A fitted model's guesses (not simulated directly):

[ML-r2SCAN+rVV10] Ge4TeSe3 (space group Pmn21), (110) surface, from the bulk band edges: ionization potential = 4.7 eV
[ML-r2SCAN+rVV10 with HSE06 band edges] Pm-3m ZrRh3 (111) on top of I4/mmm ZrF4 (001) (remark: this method failed a lab check): electron barrier = 0.9 eV
[ML-HSE06+D3] Al2P2H2ICl (space group P3m1): estimated band gap = 2.3 eV
[ML-r2SCAN meta-GGA] a-P–Si–K–O (16.2 at.% P, 10.7 at.% Si, 7.6 at.% K and 65.6 at.% O) (remark: a learned potential made the glass): static dielectric constant = 5.2
[ML-r2SCAN meta-GGA] Ti (space group P6_3/mmc), Sb in dilute solid solution: heat of solution from its element = -1.3 eV
[ML-DFT (PBEsol)] CrNbO4 (space group I-4): estimated band gap = 1.0 eV
[ML-HSE06 hybrid DFT] DyTiS3 (space group Pnma) (remark: 4f levels left out): estimated band gap = 1.3 eV
[ML-r2SCAN with HSE06 band edges] B3Gd5O12 (space group Ia-3d), N on O's site (remark: further charges may be stable): transition level above valence band (0/-1) = 2.2 eV
[ML-r2SCAN meta-GGA] Sr2AlNbO6 (space group Pbam): static dielectric constant = 27
[ML-r2SCAN meta-GGA] Hf3Ti2TaN6 (space group P-4m2): bulk modulus = 289 GPa
[ML-r2SCAN meta-GGA] La2Co2O3S2 (space group I4/mmm): mean electron effective mass = 6 electron masses
[ML-r2SCAN meta-GGA] RbMo2O6 (space group Cmmm): bulk modulus = 104 GPa
[ML-HSE06 hybrid DFT] Ba2PbO4 (space group Pbam): electronic permittivity = 4.2
[ML-r2SCAN+rVV10 with HSE06 band edges] Pnma CuSbS2 (001)/C2/c LuNbO4 (110) heterostructure: valence offset (film less substrate) = 1.9 eV
[ML-r2SCAN meta-GGA] monoclinic HfF4: formation energy = -3.9 eV per atom
[ML-r2SCAN meta-GGA] Ag (space group P6_3/mmc), Pt in dilute solid solution: heat of solution from its element = 0.0 eV